formula; space group; system; functional; remark; result
monoclinic BaK₂ZrF₈; #10; -; ML-r2SCAN meta-GGA; -; formation energy from the elements -3.76 eV atom⁻¹
orthorhombic Sc₂TeSe₂; #71; I-for-Te substitution; ML-HSE06 hybrid DFT; further charges may be stable; charge-state transition level (0/-) referenced to the VBM 1.63 eV